Learned estimates of DFT results for materials that may not exist.

With ML-HSE06, we obtain for a germanium-on-gallium antisite (Ge(Ga)) in PtGa₂GeS₄ [P1] (remark: further charges may be stable) an ε(−/0) − E_v of 1.58 eV.
Calculations on Ca₃ZrGe₃TeO₁₄(101̄4) surface [R3̄m] (from the bulk band edges) with ML-HSE06 yield an IP of 7.58 eV.
Calculations on LiSO3F [I-42m] with ML-r2SCANh yield a high-frequency dielectric constant of 1.98.
With ML-r2SCAN+rVV10, we obtain for NaYbF₄ [P1] an estimated VBM–CBM gap of 1.14 eV.
Calculations on the (11-22) surface of RbPtTeO6 [P312] with ML-r2SCAN yield an electron work function of 5.75 eV.
Calculations on a-As₀.₂₇S₀.₇₃ with ML-r2SCAN+D3 (remark: a learned potential made the glass) yield an energy of formation per atom of 0.00 eV per atom.
Calculations on amorphous Fe56B19Si23Zr2 with ML-r2SCAN (remark: a learned potential made the glass) yield a ΔE_form of -0.08 eV per atom.
Calculations on Y in dilute solid solution in Rh with ML-r2SCAN yield a solution enthalpy referenced to the pure solute element of -1.12 eV.
Calculations on the Cu (001)–SrF₂ (110) (fluorite type) interface with ML-r2SCAN+rVV10 (remark: this method failed a lab check) yield a work of separation of 0.49 J m-2.
With ML-HSE06 on a learned potential's paths, we obtain for vacancy-mediated sodium self-diffusion in Na₃NbO₄ [I4̄3m] (ion charge: 1, path: the easiest) a diffusion barrier of 0.44 eV.
Calculations on Sr₇Pd₄Sn₁₃ [P4/m] with ML-r2SCAN yield a bare plasma frequency ω_pl of 2.41 eV.
With ML-r2SCAN+rVV10, we obtain for a-Si–C (59 at.% Si and 41 at.% C, density 2.537 g/cm³) (remark: a learned potential made the glass) a Young's modulus of 198 GPa.
With ML-r2SCAN+rVV10, we obtain for Mg₂ZnS₃(110) surface [Cmc2₁] an IP of 6.78 eV.
With ML-r2SCAN, we obtain for VCo2Cu8 [Pmc21] an estimated VBM–CBM gap of 0.00 eV.
With ML-r2SCAN, we obtain for a-Si₀.₅₉Al₀.₃₄Sc₀.₀₇O₁.₇₉ (remark: a learned potential made the glass) an estimated band gap including tail states of 4.41 eV.
Calculations on Mg₂Ni₅Ge₂Pt₅ [P1] with ML-r2SCAN yield a shear modulus of 61 GPa.